Estimates, from a fitted model

Columns: ML-estimated c-axis lattice constant [nm]; ML-estimated Debye temperature [K]; ML-estimated formation enthalpy [eV/atom]
Te1.2Fe2.64GeSe0.8 (P6_3/mmc), 1.372 219 -0.21
Ca2ZnReCl6 (I4/m), 1.013 214 -1.90
FeTe6O13 (R-3), 1.241 278 -1.17
Sr1.9Ca0.1ZnTeO6 (I4/m), 0.866 402 -2.36
Pb3CdPtO6 (R-3c), 1.123 235 -1.06
BaCa2P2O8 (I4_1/acd), 1.947 476 -3.27
BeB2F8 (I4_1cd), 1.065 293 -3.17
Cs3Nb2Br9 (P6_3/mmc), 1.442 125 -1.60
RbCoS2 (R-3m), 1.508 261 -0.85
Sr5Gd8Co4O21 (I4/m), 0.675 371 -3.08
LaCo3P (P4/nmm), 0.784 329 -0.65
La0.97Ce0.03Ni0.84Bi2.04 (P4/nmm), 1.011 189 -0.68
LuCr6Si6 (P6/mmm), 0.684 625 -0.38
CuFe0.94Mn0.06O2 (R-3m), 1.863 420 -1.35
Sr2.55Co0.45TiFeO6.76 (I4/mmm), 1.355 477 -2.84
NdCu5.58Ga6.42 (I4/mmm), 0.698 360 -0.29